At the ML-r2SCAN level, Ba2Au6InGe (C2/m) shows a shear modulus of 15.3 GPa.
At the ML-r2SCAN+rVV10 level, C2/c Y2SiO5(11-1) on P2_13 RuGe(110) (remark: this method failed a lab check) shows a work of separation of 1.18 J/m².
At the ML-r2SCAN+rVV10 level, KAlBr3Cl (P1) shows a hole mass of 3.4 m_e.
According to ML-r2SCAN with hybrid band edges, a GaN channel with an a-P0.8In0.2O2.3 dielectric (remark: a learned potential made the glass; this method failed a lab check) has an electron barrier of 3.32 eV.
According to ML-r2SCAN, DyCu2Ru2 (I4/mmm) has a phonon-limited resistivity at 300 K of 22.5 μΩ cm.
At the ML-r2SCAN level, Zn3Al2Ge2 (100) (I4/mmm) shows an adsorption energy of H by r2SCAN of -0.01 eV.
At the ML model of a dielectric-dependent hybrid + spin-orbit coupling level, the AgNbO3–LaAlO3 heterointerface on a (001) PbTi0.5Ge0.5O3 substrate (remark: this method failed a lab check) shows an electron barrier from the first layer into the second of 2.46 eV.
According to ML-r2SCAN, the a-ZrO2–LuTi interface, interfacial oxygen 4.5 nm⁻² (remark: a learned potential made the glass; this method failed a lab check) has an effective work function of 3.47 eV.
At the ML-r2SCAN+rVV10 with HSE06 band edges level, Sr incorporated on the Rb sublattice (Sr_Rb) in Rb2PtBr6 (P4_32_12) (at the chemical potential limit most favorable to the defect) (remark: further charges may be stable) shows a formation energy with Fermi level in mid gap of 0.55 eV.
According to ML-r2SCAN+rVV10 with HSE06 band edges, the Fm-3m PbF2(110)/Fddd SrN6(011) interface has a valence offset (film less substrate) of -0.83 eV.
At the ML-HSE06 + spin-orbit coupling level, In0.1875Al0.125Ga0.6875N/In0.0625Al0.3125Ga0.625N on In0.3125Al0.5625Ga0.125N(0001) (remark: this method failed a lab check) shows a hole barrier from the first layer into the second of 0.17 eV.
According to ML-r2SCAN, CaCr3Te4 (P-43m) has a bulk modulus of 37.3 GPa.
At the ML-r2SCAN level, the Pt_Si–Si_Pt double antisite in YPt4Si2 (Pnnm) (charge: 0) shows an energy to exchange two nearby atoms of 2.22 eV.
According to ML-r2SCAN+rVV10, the (111) surface of In3Cu2AgHg6S12 (Cmcm) has a surface energy of 0.48 J/m².
At the ML-r2SCAN+rVV10 level, Pnma Sb2S3(100) on P4_132 Ta3Al2C(110) (remark: this method failed a lab check) shows a work of separation of 2.42 J/m².
At the ML-r2SCAN level, CsTl2F7 (Cmmm) shows a hole mass of 4.5 m_e.